Surrogate-model predictions

1. A15 Nb$_{3}$Te(111)/hexagonal Co(0001) interface: surrogate r2SCAN+rVV10 ideal work of separation (W$_{sep}$) 3.54 J/m2
2. D03-ordered Fe$_{3}$Al(100)/hexagonal NbB$_{2}$(10$\bar{1}$1) interface: surrogate r2SCAN+rVV10 ideal work of separation (W$_{sep}$) 4.24 J/m2
3. cubic BaMoO$_{3}$(111)/cubic BaSnO$_{3}$(100) interface: surrogate r2SCAN+rVV10 (remark: this method failed a lab check: work of separation) ideal work of separation (W$_{sep}$) 2.92 J/m2
4. cubic RuAl(110)/pyrochlore Bi$_{2}$Ir$_{2}$O$_{7}$(110) interface: surrogate r2SCAN+rVV10 ideal work of separation (W$_{sep}$) 3.24 J/m2
5. rhombohedral Ti$_{5}$Al$_{2}$C$_{3}$(0001)/rhombohedral RbTmS$_{2}$(0001) interface: surrogate r2SCAN+rVV10 (remark: this method failed a lab check: work of separation) ideal work of separation (W$_{sep}$) 0.35 J/m2
6. Pm-3m YbPd(110) on I222 Ag2BaSnS4(001): surrogate r2SCAN+rVV10 (remark: this method failed a lab check: work of separation) ideal work of separation (W$_{sep}$) 1.61 J/m2
7. cubic NiAl(110)/cubic Cu$_{3}$NbS$_{4}$(110) interface: surrogate r2SCAN+rVV10 (remark: this method failed a lab check: work of separation) ideal work of separation (W$_{sep}$) 1.07 J/m2
8. sinoite-type Si$_{2}$N$_{2}$O(110)–Y(0001) interface: surrogate r2SCAN+rVV10 (remark: this method failed its lab check) separation work 2.77 J/m2
9. Pm-3m BaNbO3(110) on Pmc21 ScAlN2(110) [wurtzite (10-10)]: surrogate r2SCAN+rVV10 (remark: this method failed a lab check: work of separation) ideal work of separation (W$_{sep}$) 1.5 J/m2
10. orthorhombic Pt$_{3}$Ge$_{2}$(001)/orthorhombic Cu$_{2}$SnTe$_{3}$(101) interface: surrogate r2SCAN+rVV10 ideal work of separation (W$_{sep}$) 1.09 J/m2
11. CrB-type NiB(010)/face-centered cubic Th(111) interface: surrogate r2SCAN+rVV10 ideal work of separation (W$_{sep}$) 3.49 J/m2
12. Im-3m Na(100) on Fm-3m Cu(110): surrogate r2SCAN+rVV10 ideal work of separation (W$_{sep}$) 1.28 J/m2
13. P63/mmc Ti2AlN(0001) on Pnma YAlO3(001): surrogate r2SCAN+rVV10 (remark: this method failed a lab check: work of separation) ideal work of separation (W$_{sep}$) 2.35 J/m2
14. hexagonal AuSn(0001)/tetragonal HgI$_{2}$(001) interface: surrogate r2SCAN+rVV10 (remark: this method failed a lab check: work of separation) ideal work of separation (W$_{sep}$) 0.61 J/m2
15. cubic AlP(110)/rhombohedral MgPdF$_{6}$(01$\bar{1}$2) interface: surrogate r2SCAN+rVV10 ideal work of separation (W$_{sep}$) 3.23 J/m2
16. valentinite-type Sb$_{2}$O$_{3}$(100)–Sn(100) interface: surrogate r2SCAN+rVV10 (remark: this method failed a lab check: a work of adhesion's change between two substrates) separation work 0.23 J/m2
17. monoclinic HfSe$_{3}$(001)/t-HfO$_{2}$(001) interface: surrogate r2SCAN+rVV10 ideal work of separation (W$_{sep}$) 0.35 J/m2
18. In$_{2}$O$_{3}$(11$\bar{2}$0) (corundum type)–Na(110) interface: surrogate r2SCAN+rVV10 (remark: this method failed a lab check: a work of adhesion's change between two substrates) separation work 1.49 J/m2
19. hexagonal Ho(0001)/β-DyH$_{2}$(111) interface: surrogate r2SCAN+rVV10 ideal work of separation (W$_{sep}$) 1.96 J/m2
20. cubic HoTl(110)/cubic Fe$_{4}$N(100) interface: surrogate r2SCAN+rVV10 ideal work of separation (W$_{sep}$) 3.09 J/m2
21. orthorhombic Y$_{3}$Ge$_{4}$(001)/β-Li$_{3}$Sb(110) interface: surrogate r2SCAN+rVV10 (remark: this method failed a lab check: work of separation) ideal work of separation (W$_{sep}$) 1.06 J/m2
22. B2 ThTe(110)/cubic HfRu(111) interface: surrogate r2SCAN+rVV10 ideal work of separation (W$_{sep}$) 3.48 J/m2
23. P6/mmm LaGa2(0001) on Fm-3m Au(100): surrogate r2SCAN+rVV10 ideal work of separation (W$_{sep}$) 2.92 J/m2
24. body-centered cubic K(110)/Mn5Si3-type Ti$_{5}$Si$_{3}$(10$\bar{1}$1) interface: surrogate r2SCAN+rVV10 ideal work of separation (W$_{sep}$) 0.92 J/m2